Estimates, from a fitted model

# ML-estimated elastic stiffness c_44 [GPa]; ML-estimated ΔH_f [eV/atom]
H4Ge3S8: 7.9, -0.32
Hf(SeO4)2: 43.0, -1.6
Ta-Ru compound Ta1.7Ru0.3: 77, -0.18
Pt-Au compound PtAu [P4/mmm]: 57, 0.03
Hf-Y compound Hf0.6Y0.4: 37.4, -0.08
dolomite-type CaCoC2O6: 39.9, -2.0
sodium palladium fluoride (NaPd2F5): 21.3, -1.9
Cd-Fe-Cu compound CdFeCu2: 70, 0.08
Hg(SmTe2)2: 18.2, -1.2
cobalt chloride (CoCl): 10.3, -0.71
Tl-Rh-In compound TlRhIn6: 20.3, -0.22